# Predictions of a model fitted to DFT (not simulated directly)

[ML-DFT-HSE06] RbCr(SeO4)2 (P-3): high-frequency dielectric constant ε_∞ = 2.82